Surrogate-model predictions (not first-principles results).

| crystal | symmetry | system | theory | remark | result |
|---|---|---|---|---|---|
| chalcopyrite GaAgTe2 | - | Ag vacancy diffusion, ion charge: 1, path: the easiest | ML-r²SCAN+rVV10 on a learned potential's paths | - | migration barrier 0.60 eV |
| Nb8Ba5K2O26 | C2/m | - | ML-hybrid DFT (HSE06) | - | estimated VBM–CBM gap 3.07 eV |
| USeS (1 0 1) surface | Pnma | - | ML-RPBE | - | E_ads(N) from RPBE 0.80 eV |
| P4mm BaTiO3(210) on I41/amd BaCu2O2(001) | - | - | ML-r²SCAN+rVV10 | this method failed a lab check | ideal work of separation 1.96 J/m^2 |
| AgBF4 | Cmcm | - | ML-DFT (r2SCAN) | - | formation energy -2.49 eV atom⁻¹ |
| Rh2Re (0 0 1) surface | Immm | - | ML-DFT (r2SCAN) | - | specific surface energy 2.75 J/m^2 |
| As16S19 | P21/c | - | ML-r²SCAN+rVV10 | - | estimated VBM–CBM gap 2.01 eV |
| Cd2TiF8 | C2/m | - | ML-r²SCAN+rVV10 | - | hole eff. mass 3.6 mₑ |